ML estimates for real and hypothetical materials (not calculations):

We ran ML-HSE06 on a-Si27.5Mg8.7O63.8 (remark: a learned potential made the glass) and found that its estimated band gap Eg including band-tail states is 5.6 eV. We ran ML-HSE06 on Y2MgGeO6 [P21/c] and found that its high-frequency dielectric constant ε∞ is 3.7. When a-SiTeS (atomic ratio Si:Te:S = 27:56:17) is calculated with ML-HSE06 (remark: a learned potential made the glass), the estimated Eg (without band tails) is 1.9 eV. We ran ML-r²SCAN+rVV10 on BaSbS2F [P-1] and found that its effective mass of electrons is 0.7 m0.